The numbers that follow are not calculations or measurements: all are machine-learned estimates of what the specified method would give. Some random noise has been added.

When the (C_Ge + Co_Ge) complex in zinc-blende Si₀.₅Ge₀.₅ (F-43m, ordered alloy) is treated with surrogate HSE06, the binding energy E_b for neutral defects (positive means attraction) is 0.1 eV.
As for ruthenium in an interstitial position next to manganese in an interstitial position (Ru<sub>i</sub>–Mn<sub>i</sub>) in cassiterite (SnO<sub>2</sub>), the pair binding energy (neutral defects, positive means attraction) with surrogate HSE06 comes out at -0.3 eV.
Our surrogate r²SCAN estimate of the dopant segregation energy (positive if the dopant prefers the semiconductor interior to every interface site) for one Na atom in an interstitial position at the Ga/SiGe (110) interface (remark: an idealized interface) is -1.70 eV.
Density functional theory with surrogate HSE06 puts the binding energy (positive if they attract) (between neutral defects) for the Va_O-Pt_Si complex in sinoite (N2OSi2) at about 4.9 eV.
The surrogate HSE06 result for the association energy for neutral pair from neutral constituents (positive if bound) of the niobium–fluorine complex (Nb_{Si}–F_{Si}) in zinc-blende SiGe (F-43m, atomically ordered alloy) is 2.1 eV.
The incremental binding energy (separate cluster and interstitial minus the combined complex, all neutral) that surrogate HSE06 assigns to the defect in Si made by adding one vanadium atom in an interstitial position to a cluster of four S substituted next to a vacancy is 0.7 eV.
Question: For a vacancy of S next to vanadium on Mo's site in 2H-MoS2 (P63/mmc), what is the binding energy (positive if they attract) (between neutral defects) in surrogate HSE06? Answer: 1.2 eV.
Turning to the Pd-Ni pair (Pdᵢ–Ni_Zr) in monoclinic ZrO₂ (P2₁/c), the surrogate HSE06 binding energy (neutral pair from neutral constituents, > 0 is attractive) amounts to about 5.4 eV.
Property: binding energy of the complex (neutral pair from neutral constituents, energy cost of separating the pair); system: a defect pair of a substitutional W impurity at the Ge site and a Li interstitial defect in zinc blende Si0.5Ge0.5 (F-43m, No. 216, ordered alloy); surrogate HSE06 value: 1.3 eV.
For reference, the surrogate r²SCAN segregation energy (minimum dopant energy over interface sites minus its energy within the semiconductor) for Nb at an interstitial site located at the SiGe (110)/Pd boundary (remark: an idealized interface) is -1.9 eV.
Surrogate HSE06 binding energy (positive if they attract) (between neutral defects) for the tantalum–zinc complex (Ta_Ge–Zn_Ge) in zinc-blende SiGe (ordered alloy): about 1.1 eV.
Entry for a pair made of O-site As and Ti-site Cr in rutile TiO2: surrogate HSE06 E_bind for neutral pair from neutral constituents (> 0 is attractive) = 0.64 eV.
For substitutional Ge on the Si site at the interface that Si (001) forms with a-SnO2 (remark: an idealized interface; a learned potential made the glass), the interfacial segregation energy expected from surrogate r²SCAN is -0.41 eV.
Property: relaxed separation work (lower of the values for leaving the impurity on the film or on the substrate); system: the TiN (001)/V2C (110) (ζ-Fe2N structure) interface with 11.0 atoms of H per square nanometre (remark: not checked against measurements); surrogate r²SCAN value: about 1.34 J/m2.
Checked the surrogate HSE06 binding energy (positive if they attract) (between neutral defects) for As at the Ga position neighboring P at the O position (AsGa–PO) in beta-gallia (#12) and got about 1.5 eV.
What does surrogate r²SCAN give for the relaxed work of adhesion of LaScO3 (001) (orthorhombic perovskite structure) covered first with 8.6e14 atoms/cm² of Al and then with Rh (111) (remark: not checked against measurements)? 1.8 J/m2.
Within the surrogate r2SCAN+rVV10 approximation, the relaxed separation work (lower of the values for leaving the impurity on the film or on the substrate) for Nb2O5 (111) (B-type pentoxide structure) covered first with an amount of O equivalent to 0.88 ML and then with Ru (0001) (remark: this method failed a lab check: a work of adhesion's change between two substrates) takes the value about 0.3 J/m2.
The surrogate r²SCAN result for the relaxed separation energy per unit area of the NiAl (110)-on-TiO2-ended SrTiO3 (001) (cubic perovskite structure) interface carrying a sheet density of 1.3e15 Cl atoms per cm² (remark: not checked against measurements) is 0.1 J/m2.
